promethium holmium gallium oxide Pm2HoGaO6 (I41/a) by ML-DFT-r2SCAN → static dielectric constant 20.5
Li2Ga2Te3S (C2) by ML-r2SCAN and r2SCAN+rVV10 → static dielectric constant 9.0
cesium sodium thallium bromide CsNa3Tl16Br20 (P41212) by ML-r2SCAN and r2SCAN+rVV10 → static dielectric constant 17.3
nickel(II) niobate (Pbcn) by ML-r2SCAN+U, with HSE06's ε∞ → static dielectric constant 23.6